Machine-learning estimates, not calculations

Crystal & Method & Remark & Result \\
\hline
strontium(001) deposited on hafnium disilicide (111) & ML-r²SCAN+rVV10 & this method has passed no lab check, and failed one on pairs that react & interfacial cleavage energy 1.8 J m-2 \\
tetragonal barium molybdate (001)/rhombohedral NaInS$_2$(10$\bar{1}$4) & ML-r²SCAN+rVV10 & - & work of separation (WoS) 0.63 J m-2 \\
monoclinic arsenic telluride (001)/orthorhombic bismuth oxysulfide (021) & ML-r²SCAN+rVV10 & - & work of separation (WoS) 0.37 J m-2 \\
AlB2-type ytterbium disilicide (10$\bar{1}$1)/monoclinic tantalum oxynitride (100) & ML-r²SCAN+rVV10 & this method failed a lab check: work of separation & work of separation (WoS) 1.32 J m-2 \\
cubic YIr$_2$(110)/orthorhombic AlGaN$_2$(010) [wurtzite (10-10)] & ML-r²SCAN+rVV10 & this method failed a lab check: work of separation & work of separation (WoS) 2.43 J m-2 \\
hexagonal nickel nitride (0001)/cubic FeCo(110) & ML-r²SCAN+rVV10 & - & work of separation (WoS) 4.49 J m-2 \\
ruthenium aluminide (110) deposited on brookite-structured titanium dioxide (001) & ML-r²SCAN+rVV10 & this method failed a lab check: a work of adhesion's change between two substrates & interfacial cleavage energy 1.52 J m-2 \\
orthorhombic V$_3$B$_4$(001)/δ-ZnCl$_2$(010) & ML-r²SCAN+rVV10 & this method failed a lab check: work of separation & work of separation (WoS) 1.71 J m-2 \\